orthorhombic Ba<sub>15</sub>Mg<sub>6</sub>Bi<sub>15</sub>TeF<sub>5</sub> (Cmcm) by ML-r2SCAN+rVV10 -> bulk modulus B<sub>0</sub> 34.7 GPa
orthorhombic K<sub>7</sub>TaAs<sub>4</sub> (Pmn2<sub>1</sub>) by ML-r2SCAN+rVV10 -> bulk modulus B<sub>0</sub> 19.4 GPa
monoclinic La<sub>4</sub>AuAsSe<sub>2</sub> (P2/m) by ML-r2SCAN+rVV10 -> bulk modulus B<sub>0</sub> 69 GPa
triclinic N<sub>7</sub>H<sub>7</sub>KAs<sub>6</sub>W (P-1) by ML-r2SCAN+rVV10 -> bulk modulus B<sub>0</sub> 21.6 GPa